Estimates, from a fitted model

- AlAs0.26N0.74: ML-estimated band gap ~ 5.1 electronvolts
- NaY4BiS8: ML-estimated band gap ~ 1.7 electronvolts